PbO (space group Pbcm), V on Pb's site by an ML model of the study of a defect (r2SCAN+rVV10, against HSE06's band edges, with one trapped carrier's self-interaction removed) (remark: further charges may be stable) -> defect formation energy (DFE) with EF at the center of the band gap, under defect-favoring growth conditions 1.42 eV
Mg₃CaSiN₄ (space group I4₁/a, No. 88), O dopant on a N site, growth conditions most conducive to defect formation by ML-r2SCAN with HSE06 band edges (remark: further charges may be stable) -> energy of defect formation with the Fermi level at the gap centre 0.17 eV
BiNd₆LaO₁₂ (space group P1̄, No. 2), antisite Bi on the Nd sublattice, growth conditions most conducive to defect formation by ML-r2SCAN with HSE06 band edges (remark: further charges may be stable) -> energy of defect formation with the Fermi level at the gap centre 0.31 eV
Ca6Zr2Ta6O25 (space group C2/c), Pt on Zr's site, in the growth that favours it most by ML-r2SCAN with HSE06 band edges (remark: further charges may be stable) -> energy of defect formation with the Fermi level at the gap centre 0.77 eV
La₂Na₂SbAsS₇ (space group P2₁/c, No. 14), C dopant on a Sb site by an ML model of the study of a defect (r2SCAN+rVV10, against HSE06's band edges) (remark: further charges may be stable) -> defect formation energy (DFE) with EF at the center of the band gap, under defect-favoring growth conditions 2.45 eV
Cd2ZnTe2Se (space group Cmc21), N on Se's site, in the growth that favours it most by ML-r2SCAN+rVV10 with HSE06 band edges (remark: further charges may be stable) -> energy of defect formation with the Fermi level at the gap centre 2.09 eV
HfPbS₃ (space group Pnma, No. 62), antisite Hf on the Pb sublattice, growth conditions most conducive to defect formation by ML-r2SCAN+rVV10 with HSE06 band edges (remark: further charges may be stable) -> energy of defect formation with the Fermi level at the gap centre 0.82 eV
Cu2Zr7O16 (space group Fddd), interstitial Na by an ML model of the study of a defect (r2SCAN, against HSE06's band edges) (remark: further charges may be stable) -> defect formation energy (DFE) with EF at the center of the band gap, under defect-favoring growth conditions 1.94 eV
Sb16Se21S3 (space group P-1), interstitial H by an ML model of the study of a defect (r2SCAN+rVV10, against HSE06's band edges) (remark: further charges may be stable) -> defect formation energy (DFE) with EF at the center of the band gap, under defect-favoring growth conditions 0.98 eV
Mg3ZnO4 (space group Cm), Li on Zn's site, in the growth that favours it most by ML-r2SCAN with HSE06 band edges (remark: further charges may be stable) -> energy of defect formation with the Fermi level at the gap centre 0.81 eV
Cu2MgSnTe4 (space group I-42m), interstitial F by an ML model of the study of a defect (r2SCAN+rVV10, against HSE06's band edges) (remark: further charges may be stable) -> defect formation energy (DFE) with EF at the center of the band gap, under defect-favoring growth conditions 1.71 eV
SrHf6O13 (space group P-1), Sc on Hf's site by an ML model of the study of a defect (r2SCAN, against HSE06's band edges) (remark: further charges may be stable) -> defect formation energy (DFE) with EF at the center of the band gap, under defect-favoring growth conditions -0.14 eV
Ti₄Hg₃SrO₁₂ (space group R3̄, No. 148), antisite Sr on the Ti sublattice, growth conditions most conducive to defect formation by ML-r2SCAN with HSE06 band edges (remark: further charges may be stable) -> energy of defect formation with the Fermi level at the gap centre 2.91 eV
Al₂SbAs (space group I4̄2d, No. 122), Cu dopant on an As site, growth conditions most conducive to defect formation by ML-r2SCAN+rVV10 with HSE06 band edges (remark: further charges may be stable) -> energy of defect formation with the Fermi level at the gap centre 1.97 eV
Al₂SbP (space group I4̄2d, No. 122), interstitial P, growth conditions most conducive to defect formation by ML-r2SCAN+rVV10 with HSE06 band edges (remark: further charges may be stable) -> energy of defect formation with the Fermi level at the gap centre 3.38 eV
ZnPdPb2F8 (space group P42/ncm), S on F's site, in the growth that favours it most by ML-r2SCAN with HSE06 band edges (remark: further charges may be stable) -> energy of defect formation with the Fermi level at the gap centre 3.14 eV
K₂Si₃P₃ (space group P3̄, No. 147), Ge dopant on a P site, growth conditions most conducive to defect formation by ML-r2SCAN+rVV10 with HSE06 band edges (remark: further charges may be stable) -> energy of defect formation with the Fermi level at the gap centre 0.71 eV
VCaYO₅ (space group P2₁/c, No. 14), Zr dopant on an Y site, growth conditions most conducive to defect formation by ML-r2SCAN with HSE06 band edges (remark: further charges may be stable) -> energy of defect formation with the Fermi level at the gap centre -0.50 eV
Mn2CdGeS4 (space group Pna21), Al on Ge's site by an ML model of the study of a defect (r2SCAN, against HSE06's band edges) (remark: further charges may be stable) -> defect formation energy (DFE) with EF at the center of the band gap, under defect-favoring growth conditions 1.15 eV
zinc(II) sulfide (ZnS) (space group P3m1, No. 156), Al dopant on a Zn site, growth conditions most conducive to defect formation by ML-r2SCAN with HSE06 band edges (remark: further charges may be stable) -> energy of defect formation with the Fermi level at the gap centre -0.32 eV
dizinc stannate (Zn₂SnO₄) (space group Imma, No. 74), N dopant on an O site, growth conditions most conducive to defect formation by ML-r2SCAN with HSE06 band edges (remark: further charges may be stable) -> energy of defect formation with the Fermi level at the gap centre 2.76 eV
CaSrO₂ (space group I4₁/amd, No. 141), Li dopant on a Ca site, growth conditions most conducive to defect formation by ML-r2SCAN with HSE06 band edges (remark: further charges may be stable) -> energy of defect formation with the Fermi level at the gap centre -0.02 eV
Zr₂N₂Se (space group P6₃/mmc, No. 194), interstitial H, growth conditions most conducive to defect formation by ML-r2SCAN with HSE06 band edges (remark: further charges may be stable) -> energy of defect formation with the Fermi level at the gap centre 1.18 eV
Ga₄CdSb₄Se (space group R3m, No. 160), interstitial H, growth conditions most conducive to defect formation by ML-r2SCAN+rVV10 with HSE06 band edges (remark: further charges may be stable) -> energy of defect formation with the Fermi level at the gap centre 1.84 eV
Ba2ScNbO6 (space group Fm-3m), interstitial H by an ML model of the study of a defect (r2SCAN, against HSE06's band edges, with one trapped carrier's self-interaction removed) (remark: further charges may be stable) -> defect formation energy (DFE) with EF at the center of the band gap, under defect-favoring growth conditions 0.71 eV
BaHg2P2 (space group P-3m1), K on Ba's site by an ML model of the study of a defect (r2SCAN, against HSE06's band edges) (remark: further charges may be stable) -> defect formation energy (DFE) with EF at the center of the band gap, under defect-favoring growth conditions 0.22 eV
MnSnTe₂ (space group Pm, No. 6), interstitial H by an ML model of the study of a defect (r2SCAN+rVV10, against HSE06's band edges) (remark: further charges may be stable) -> defect formation energy (DFE) with EF at the center of the band gap, under defect-favoring growth conditions 1.23 eV
TlTeBr (space group Pnnm, No. 58), interstitial Te, growth conditions most conducive to defect formation by ML-r2SCAN+rVV10 with HSE06 band edges (remark: further charges may be stable) -> energy of defect formation with the Fermi level at the gap centre 1.04 eV
indium antimonate (InSbO₄) (space group P2₁/c, No. 14), S dopant on an O site, growth conditions most conducive to defect formation by ML-r2SCAN with HSE06 band edges (remark: further charges may be stable) -> energy of defect formation with the Fermi level at the gap centre 2.27 eV
Ca3GeO (space group Pnma), interstitial Ca, in the growth that favours it most by ML-r2SCAN with HSE06 band edges (remark: further charges may be stable) -> energy of defect formation with the Fermi level at the gap centre 4.69 eV
MoIn₂O₆ (space group P4₂/mnm, No. 136), In vacancy, growth conditions most conducive to defect formation by ML-r2SCAN with HSE06 band edges (remark: further charges may be stable) -> energy of defect formation with the Fermi level at the gap centre 3.98 eV
C₂₂H₃₈O₆ (space group P1, No. 1), H vacancy, growth conditions most conducive to defect formation by ML-r2SCAN with HSE06 band edges (remark: further charges may be stable) -> energy of defect formation with the Fermi level at the gap centre 1.36 eV